# A fitted model's guesses for real and hypothetical materials

Tl5Te2Br (I4/mcm, tetragonal) | ML-r2SCAN+rVV10 | Debye temperature θD 126 K
Hf2NbSi2 (P4/mbm, tetragonal) | ML-r2SCAN meta-GGA | single-crystal elastic constant C11 319 GPa
LiSi4Ni6H7O18 (P31m, trigonal) | ML-r2SCAN meta-GGA | density 3.70 g/cc
Hg2MgS3 (Cmc21) | ML-r2SCAN+rVV10 and r2SCAN | highest electromechanical coupling k² in the thickness-shear mode 8.5 %
Sc4O3 (P2/m, monoclinic) | ML-r2SCAN meta-GGA | single-crystal elastic constant C11 239 GPa
Rh3Mn7 (C2/m) | ML-r2SCAN meta-GGA | A^U 0.94
Al7Rh3 (Im-3m, cubic) | ML-r2SCAN meta-GGA | magnetic moment per atom 0.000 Bohr magnetons per atom
ScRh4Bi3 (R-3m) | ML-r2SCAN meta-GGA | absorptance averaged over the solar spectrum in the opaque limit 45.3 %